Surrogate-model predictions

| Crystal | Method | Remark | Result |
|---|---|---|---|
| 1T-PtTe2(0001)/monoclinic TiS3(001) stack | ML-r2SCAN+rVV10 | this method failed a lab check: work of separation | work of separation per unit area 0.35 J/m² |
| hexagonal Pm(0001)/tetragonal Ni2B(110) stack | ML-r2SCAN+rVV10 | - | work of separation per unit area 3.87 J/m² |
| B2 YbIn(111)/orthorhombic BaPd(010) stack | ML-r2SCAN+rVV10 | - | work of separation per unit area 1.48 J/m² |
| Fm-3m ThP(100) on Pm-3m TmIn3(100) | ML-r2SCAN+rVV10 | - | work of separation per unit area 1.51 J/m² |
| V(110)/TiAl-terminated Ti3AlC(001) interface | ML-r2SCAN+rVV10 | this method has passed no lab check, and failed one on pairs that react | interface separation energy 3.87 J/m² |
| B1 NdS(100)/tetragonal CuAu(110) stack | ML-r2SCAN+rVV10 | - | work of separation per unit area 1.66 J/m² |
| cubic RuAl(110)/tetragonal TaP(103) stack | ML-r2SCAN+rVV10 | - | work of separation per unit area 3.75 J/m² |
| monoclinic Co2Al9(101)/orthorhombic Cu2GeTe3(101) stack | ML-r2SCAN+rVV10 | - | work of separation per unit area 1.83 J/m² |
| Pt3Sn(111)/KMgF3(110) interface | ML-r2SCAN+rVV10 | this method failed a lab check: a work of adhesion's change between two substrates | interface separation energy 0.46 J/m² |
| P4/mmm TiAl(101) on P41212 SiO2(100) | ML-r2SCAN+rVV10 | this method failed a lab check: work of separation | work of separation per unit area 2.63 J/m² |
| B1 HoS(100)/hexagonal HfB2(0001) stack | ML-r2SCAN+rVV10 | - | work of separation per unit area 2.47 J/m² |
| hexagonal V2AlC(0001)/enargite-type Cu3PSe4(010) stack | ML-r2SCAN+rVV10 | this method failed a lab check: work of separation | work of separation per unit area 3.03 J/m² |
| cubic TaN(100)/trigonal IrGe4(0001) stack | ML-r2SCAN+rVV10 | - | work of separation per unit area 2.1 J/m² |
| Cmmm BiTi8O7(010) on Fm-3m Ir2P(100) | ML-r2SCAN+rVV10 | - | work of separation per unit area 3.83 J/m² |
| Fd-3m LiZn(111) on Pm-3m TiRe(110) | ML-r2SCAN+rVV10 | - | work of separation per unit area 2.71 J/m² |
| Pm-3m ZrRh3(110) on Pnma Ca3SiO(001) | ML-r2SCAN+rVV10 | this method failed a lab check: work of separation | work of separation per unit area 2.48 J/m² |
| P63/mmc Pt2B(0001) on P-6m2 ZrTe(10-10) | ML-r2SCAN+rVV10 | - | work of separation per unit area 1.53 J/m² |
| Pnnm Pd2B(010) on P6/mmm NbB2(0001) | ML-r2SCAN+rVV10 | - | work of separation per unit area 4.39 J/m² |
| hexagonal AuSn(0001)/tetragonal TmOI(001) stack | ML-r2SCAN+rVV10 | this method failed a lab check: work of separation | work of separation per unit area 0.46 J/m² |
| cubic CaO(100)/monoclinic AlGa3N4(010) [wurtzite (11-20)] stack | ML-r2SCAN+rVV10 | - | work of separation per unit area 0.94 J/m² |
| cubic LaNi2(110)/body-centered cubic Li(110) stack | ML-r2SCAN+rVV10 | - | work of separation per unit area 1.51 J/m² |
| orthorhombic ScSi(001)/tetragonal Ti4O5(100) stack | ML-r2SCAN+rVV10 | - | work of separation per unit area 2.01 J/m² |
| I4/mmm Y2BiO2(001) on Pm-3m VTc(100) | ML-r2SCAN+rVV10 | - | work of separation per unit area 2.84 J/m² |
| hexagonal MoN(10-11)/hexagonal Cr2AlC(0001) stack | ML-r2SCAN+rVV10 | - | work of separation per unit area 4.5 J/m² |